* GdIrH (P-62m, hexagonal), (11-21) slab: an ML model of the study of adsorption in HSE06+D4 (starting from r²SCAN+rVV10's structures) adsorption energy E_ads of CO calculated using HSE06 with the D4 dispersion correction -2.58 eV
* Sc2Ni3Ge5 (Ibam, orthorhombic), (110) slab: ML-RPBE RPBE-calculated nitrogen adsorption energy ΔE_N* 0.00 eV